Y migration by the interstitial mechanism in Y5Zr3Nb2O18 (space group C2/c) (charge: 3, path: the easiest) was studied in ML-HSE06 on a learned potential's paths, where its migration energy ΔE_m equals 2.3 eV. Within ML-r2SCAN on a learned potential's paths, Ru migration by the interstitial mechanism in ZrFeRu2B (space group P4/mmm) (path: the easiest) is found to have a migration energy ΔE_m of 1.0 eV. Indium diffusion via vacancies in Cu2In2MgS5 (space group C2221) (ion charge: 1, path: the easiest) was studied in ML-r2SCAN+rVV10 on a learned potential's paths, where its migration energy ΔE_m equals 0.9 eV. Oxygen diffusion via vacancies in O7RuY2 (space group P21) (ion charge: -2, path: the easiest) was studied in ML-HSE06 on a learned potential's paths, where its migration energy ΔE_m equals 0.8 eV. Se migration by the interstitial mechanism in CdMg7Se8 (space group F-43m) (path: the easiest) was studied in ML-HSE06 on a learned potential's paths, where its migration energy ΔE_m equals 0.5 eV. Within ML-r2SCAN+rVV10 on a learned potential's paths, arsenic diffusion via vacancies in As6BaPt (space group C2/m) (path: the easiest) is found to have a migration energy ΔE_m of 0.6 eV. Hg migration by the interstitial mechanism in HgIrO3 (space group Cmcm) (path: the easiest) was studied in ML-r2SCAN on a learned potential's paths, where its migration energy ΔE_m equals 0.4 eV. Ni migration by the vacancy mechanism in NiMoO4 (space group P2/c) (charge: 2, path: the easiest) was studied in ML-r2SCAN+U on a learned potential's paths, where its migration energy ΔE_m equals 1.9 eV. Mg migration by the vacancy mechanism in Mg (space group Im-3m) (path: the easiest) was studied in ML-r2SCAN on a learned potential's paths, where its migration energy ΔE_m equals 0.3 eV. Within ML-r2SCAN on a learned potential's paths, carbon diffusion via vacancies in CInNb2 (space group P-3m1) (path: the easiest) is found to have a migration energy ΔE_m of 3.2 eV. Tantalum diffusing interstitially in B16KLi6Ta4 (space group P6/mmm) (path: the easiest) was studied in ML-r2SCAN on a learned potential's paths, where its migration energy ΔE_m equals 1.7 eV. Within ML-r2SCAN on a learned potential's paths, nitrogen diffusion via vacancies in Al2NSc (space group Immm) (path: the easiest) is found to have a migration energy ΔE_m of 2.6 eV. Within ML-HSE06 on a learned potential's paths, silver diffusion via vacancies in Ag2Be2CaO2Se2 (space group I4/mmm) (ion charge: 1, path: the easiest) is found to have a migration energy ΔE_m of 0.0 eV. Within ML-r2SCAN on a learned potential's paths, nitrogen diffusion via vacancies in CHf2N (space group R-3m) (path: the easiest) is found to have a migration energy ΔE_m of 4.0 eV. Selenium diffusing interstitially in AsSe3Sn (space group R3m) (path: the easiest) was studied in ML-r2SCAN+rVV10 on a learned potential's paths, where its migration energy ΔE_m equals 0.4 eV. Within ML-r2SCAN on a learned potential's paths, Ru migration by the vacancy mechanism in Ru3Be (space group Pm-3m) (path: the easiest) is found to have a migration energy ΔE_m of 1.3 eV.